# Values estimated by a neural network for real and hypothetical materials (not calculations)

According to ML-r2SCAN, CaPd9Sn2 (space group #123) has an elastic constant (C11) of 188 GPa. At the ML-r2SCAN level, BaBiO(AsO4) (space group #2) shows an elastic constant (C11) of 69 GPa. At the ML-r2SCAN level, Mg5NiPt4 (space group #123) shows an elastic constant (C11) of 214 GPa. At the ML-r2SCAN level, La5Al (space group #123) shows an elastic constant (C11) of 54 GPa. At the ML-r2SCAN level, ScPd2Sn2 (space group #164) shows an elastic constant (C11) of 146 GPa. According to ML-r2SCAN, Nd2As4Se9 (space group #2) has an elastic constant (C11) of 47 GPa. According to ML-r2SCAN, Sr3Pd4Al2 (space group C2/m) has an elastic constant (C11) of 80 GPa. At the ML-r2SCAN level, RbNa3Hg16Se12 (space group P4/mmm) shows an elastic constant (C11) of 50 GPa. At the ML-r2SCAN+rVV10 level, LaAg2SnBiSe5 (space group P4mm) shows an elastic constant (C11) of 88 GPa. At the ML-r2SCAN level, Eu3Pt8B6 (space group #69) shows an elastic constant (C11) of 286 GPa. According to ML-r2SCAN, Ba3In2Sc2 (space group C2/m) has an elastic constant (C11) of 42 GPa. According to ML-r2SCAN, Li3SbS4 (space group #86) has an elastic constant (C11) of 42 GPa. At the ML-r2SCAN level, CaMg8NiSn10 (space group P21/m) shows an elastic constant (C11) of 76 GPa. According to ML-r2SCAN, GeIrF6 (space group #148) has an elastic constant (C11) of 56 GPa. At the ML-r2SCAN level, Tl3SbSe3 (space group #62) shows an elastic constant (C11) of 32 GPa. According to ML-r2SCAN+rVV10, BaBi2S4 (space group #62) has an elastic constant (C11) of 76 GPa.